Properties predicted by machine learning (not calculations)

Task: estimate the ML-r2SCAN result for CuGa2Si2 [P2/c].
Answer: shear modulus G 36.9 GPa

Q: What does ML-HSE06 give for amorphous germanium-tellurium-sulfur (38 at.% Ge, 53 at.% Te and 9 at.% S) (remark: a learned potential made the glass)?
A: The estimated electronic band gap ignoring tail states is 1.31 eV.

Task: estimate the ML-r2SCAN with HSE06's shift result for amorphous N59Si41 oxynitride with 43% N (remark: a learned potential made the glass; this method failed a lab check).
Answer: estimated Tauc band gap 3.89 eV

Task: estimate the ML-r2SCAN+rVV10 result for the (150) AgPtZnS2 surface [Cmc21].
Answer: γ_surf 0.75 J m⁻²

Task: estimate the ML-r2SCAN+rVV10 result for the (11-20) Tl2Ba(SeO4)2 surface [R-3m] (from the bulk band edges).
Answer: ionization potential 7.15 eV

Task: estimate the ML-r2SCAN+rVV10 result for H10C11S11Cl6 [P-1].
Answer: me* 4.9 m_e

Task: estimate the ML-r2SCAN+rVV10 result for Li3In3Sn5Te2Rh [R3m].
Answer: estimated E_gap 0.00 eV

Task: estimate the ML-r2SCAN+U result for Ni3Se4O10Cl2 [C2/m] (at 300 kelvin).
Answer: lattice thermal conductivity κ_pure of isotopically pure material 1.73 W/m·K